# Predictions of a model fitted to DFT for real and hypothetical materials

ML-r2SCAN+rVV10, quasi-harmonic to first order gives K4Na2Al8Ga2Sb5P7 (Cc) a mean linear thermal expansion at 300 K by r2SCAN of 11.2 10⁻⁶/K.
ML-r2SCAN, quasi-harmonic to first order gives Nd2O3 (Ia-3) a mean linear thermal expansion at 300 K by r2SCAN of 6.9 10⁻⁶/K.
ML-DFT-r2SCAN predicts that N (Fd-3m) has a mean linear thermal expansion at 300 K of 19.8 ppm/K.
ML-r2SCAN, quasi-harmonic to first order predicts that Hf16Sc24Ta10Ti3F3 (P6mm) has a mean linear thermal expansion at 300 K by r2SCAN of 8.0 10⁻⁶/K.
ML-r2SCAN, quasi-harmonic to first order gives La6Si5PtS2O19 (P1) a mean linear thermal expansion at 300 K by r2SCAN of 7.1 10⁻⁶/K.
ML-DFT-r2SCAN gives Nb2N (niobium subnitride) (P-3m1, trigonal) a mean linear thermal expansion at 300 K of 5.4 ppm/K.
ML-r2SCAN, quasi-harmonic to first order gives CaRu6Si4 (P-6m2) a mean linear thermal expansion at 300 K by r2SCAN of 7.2 10⁻⁶/K.
ML-DFT-r2SCAN gives TaTi2Sn4Bi2 (R3m, rhombohedral) a mean linear thermal expansion at 300 K of 11.2 ppm/K.
ML-DFT-r2SCAN predicts that LaYBe4B6O16 (P-1, triclinic) has a mean linear thermal expansion at 300 K of 5.0 ppm/K.
ML-r2SCAN, quasi-harmonic to first order predicts that Zr4BN (I-4m2, tetragonal) has a mean linear thermal expansion at 300 K by r2SCAN of 5.9 10⁻⁶/K.
ML-DFT-r2SCAN gives Si(SeO3)2 (P-3) a mean linear thermal expansion at 300 K of 11.0 ppm/K.
ML-r2SCAN, quasi-harmonic to first order gives ZnBeO2 (I-42d, tetragonal) a mean linear thermal expansion at 300 K by r2SCAN of 5.3 10⁻⁶/K.
ML-r2SCAN, quasi-harmonic to first order gives Ba3B2 (P4/mbm) a mean linear thermal expansion at 300 K by r2SCAN of 18.2 10⁻⁶/K.
ML-DFT-r2SCAN predicts that YCsO2 (P63/mmc) has a mean linear thermal expansion at 300 K of 12.1 ppm/K.
ML-r2SCAN, quasi-harmonic to first order predicts that Y4ScZn2GePt7 (R-3, rhombohedral) has a mean linear thermal expansion at 300 K by r2SCAN of 11.1 10⁻⁶/K.
ML-r2SCAN, quasi-harmonic to first order predicts that Al2Cu12BiTe3 (C2/m, monoclinic) has a mean linear thermal expansion at 300 K by r2SCAN of 17.7 10⁻⁶/K.